Crystal	Method	Remark	Formation energy E_f [eV per atom]
glassy magnesium-silicon-tellurium-selenium (25 at.% Mg, 40 at.% Si, 8 at.% Te and 27 at.% Se)	ML-r2SCAN+rVV10	a learned potential made the glass	-0.54
glassy W₂₄Si₁₀.₃O₁₁.₈N₅₃.₉	ML-r2SCAN+rVV10	a learned potential made the glass	-0.99
glassy SiC₁.₈₈₉N₀.₈₁₅ (3.011 g/cc)	ML-r2SCAN+rVV10	a learned potential made the glass	-0.05
glassy W-La-O (cation ratio W:La = 72:28)	ML-r2SCAN+rVV10	a learned potential made the glass	-2.64
glassy gallium-tellurium-selenium (37 at.% Ga, 46 at.% Te and 17 at.% Se)	ML-r2SCAN+rVV10	a learned potential made the glass	-0.32
amorphous Ge28Te45Se27	ML-r2SCAN+rVV10	a learned potential made the glass	-0.04
glassy Ta₁₇.₆La₁₅.₇P₃.₃O₃₈.₇N₂₄.₇	ML-r2SCAN+rVV10	a learned potential made the glass	-2.63
glassy hafnium-titanium-selenium-sulfur (23 at.% Hf, 17 at.% Ti, 13 at.% Se and 47 at.% S)	ML-r2SCAN+rVV10	a learned potential made the glass	-1.49
glassy Ta/Ge-doped SnO₂ (9 cation % Ta and 2 cation % Ge)	ML-r2SCAN+rVV10	a learned potential made the glass	-1.85
glassy Zn-Ge-W-Ga-O (cation ratio Zn:Ge:W:Ga = 50:29:16:5)	ML-r2SCAN+rVV10	a learned potential made the glass	-1.82
glassy niobium-antimony-tellurium-sulfur (39 at.% Nb, 14 at.% Sb, 16 at.% Te and 31 at.% S)	ML-r2SCAN+rVV10	a learned potential made the glass	-0.52
glassy niobium-boron (57 at.% Nb and 43 at.% B, 1.868 g/cc)	ML-r2SCAN+rVV10	a learned potential made the glass	-0.22
amorphous Ni55Si31N14 oxide	ML-r2SCAN+rVV10	a learned potential made the glass	-2.18
glassy Al-Hf-La-Si-O (cation ratio Al:Hf:La:Si = 40:32:22:6)	ML-r2SCAN+rVV10	a learned potential made the glass	-3.52
amorphous Si18Se63S19	ML-r2SCAN+rVV10	a learned potential made the glass	-0.22
glassy Ge-Ti-B-O (cation ratio Ge:Ti:B = 62:24:14)	ML-r2SCAN+rVV10	a learned potential made the glass	-2.19